Properties predicted by machine learning for materials that may not exist (not first-principles results)

[ML-RPBE] Sc20Ni6Bi5Se9 (10-10) (space group P6/mmm): adsorption energy of atomic hydrogen at the GGA-RPBE level = -0.8 eV
[ML-RPBE] MgPd2Pb2 (10-12) (space group P-3m1): adsorption energy of atomic oxygen at the GGA-RPBE level = 0.4 eV
[ML-RPBE] Zr7ZnIn3Cu6Ru2 (space group P42/mnm), (301) surface: *OH adsorption energy ΔE from RPBE = -1.8 eV
[ML-RPBE] PdGaSi (space group P4/nmm), (101) surface: *CH3 adsorption energy ΔE from RPBE = 0.4 eV